Estimated by a model fitted to DFT

Fm-3m DyH2(111) on P6/mmm LaGa2(0001) was studied in ML-predicted r²SCAN+rVV10, where its interface separation energy equals 1.8 J/m^2.

Within ML-predicted r²SCAN+rVV10, AlPO$_{4}$ (10$\bar{1}$2) (berlinite type) with a Be (0001) overlayer (remark: this method failed a lab check: a work of adhesion's change between two substrates) is found to have a work of interfacial separation per unit area of 0.5 J/m^2.

Si$_{2}$N$_{2}$O (110) (sinoite type) with a Be (0001) overlayer was studied in ML-predicted r²SCAN+rVV10 (remark: this method failed its lab check), where its work of interfacial separation per unit area equals 1.6 J/m^2.

Ir$_{2}$Si (010) on Sr$_{2}$GeSe$_{4}$ (010) was studied in ML-predicted r²SCAN+rVV10 (remark: this method failed a lab check: work of separation), where its interface separation energy equals 1.1 J/m^2.

FeAl$_{3}$Si$_{2}$ (001) on Pd (100) was studied in ML-predicted r²SCAN+rVV10, where its interface separation energy equals 4.9 J/m^2.

Within ML-predicted r²SCAN+rVV10, RbErO$_{2}$ (0001) on MgSiAs$_{2}$ (001) is found to have an interface separation energy of 0.3 J/m^2.

HfTe$_{2}$ (0001) on Cu (100) was studied in ML-predicted r²SCAN+rVV10, where its interface separation energy equals 1.1 J/m^2.

Within ML-predicted r²SCAN+rVV10, VB (010) on LaZn$_{5}$ (11$\bar{2}$1) is found to have an interface separation energy of 3.5 J/m^2.

Within ML-predicted r²SCAN+rVV10, Rh (110) on Zr$_{5}$Al$_{3}$C (10$\bar{1}$0) is found to have an interface separation energy of 5.1 J/m^2.

Within ML-predicted r²SCAN+rVV10, NdAlO$_{3}$ (10$\bar{1}$1) on GaGeTe (0001) is found to have an interface separation energy of 0.3 J/m^2.

Pt$_{2}$Ge (10$\bar{1}$0) on RuIn$_{3}$ (001) was studied in ML-predicted r²SCAN+rVV10 (remark: this method failed a lab check: work of separation), where its interface separation energy equals 2.8 J/m^2.

Within ML-predicted r²SCAN+rVV10, FeNi$_{3}$ (110) on Ir (111) is found to have an interface separation energy of 4.6 J/m^2.

ScPd$_{3}$ (100) on Bi$_{2}$Te$_{3}$ (0001) was studied in ML-predicted r²SCAN+rVV10 (remark: this method failed a lab check: work of separation), where its interface separation energy equals 1.5 J/m^2.

AlP (111)B on CaZn$_{2}$P$_{2}$ (0001) was studied in ML-predicted r²SCAN+rVV10, where its interface separation energy equals 0.8 J/m^2.

Within ML-predicted r²SCAN+rVV10, Pt$_{2}$Si (112) on NaCl (100) (remark: this method failed a lab check: work of separation) is found to have an interface separation energy of 0.4 J/m^2.

Within ML-predicted r²SCAN+rVV10, R-3m SnSb2Te4(0001) on R-3m KLuS2(10-14) is found to have an interface separation energy of 0.4 J/m^2.

Within ML-predicted r²SCAN+rVV10, ScGe$_{2}$ (010) on PtGeSe (100) (remark: this method failed a lab check: work of separation) is found to have an interface separation energy of 2.1 J/m^2.

P4/mmm FeNi(001) on P-3m1 Ag2F(01-11) was studied in ML-predicted r²SCAN+rVV10, where its interface separation energy equals 2.4 J/m^2.

Within ML-predicted r²SCAN+rVV10, Im-3m Fe(110) on P63/mmc MoTe2(0001) (remark: this method failed a lab check: work of separation) is found to have an interface separation energy of 1.5 J/m^2.

P-3m1 SiTe2(0001) on Fd-3m C(111) was studied in ML-predicted r²SCAN+rVV10 (remark: this method failed a lab check: work of separation), where its interface separation energy equals 2 J/m^2.

Within ML-predicted r²SCAN+rVV10, NiTe$_{2}$ (0001) on Mg$_{2}$Si (111) (remark: this method failed a lab check: work of separation) is found to have an interface separation energy of 0.7 J/m^2.

RuAl (110) on Ti (10$\bar{1}$0) was studied in ML-predicted r²SCAN+rVV10, where its interface separation energy equals 4.8 J/m^2.

Within ML-predicted r²SCAN+rVV10, LaMg (110) on RuB$_{2}$ (110) is found to have an interface separation energy of 3.4 J/m^2.

ZrTe (10$\bar{1}$1) on V$_{3}$Sb (100) was studied in ML-predicted r²SCAN+rVV10, where its interface separation energy equals 2.8 J/m^2.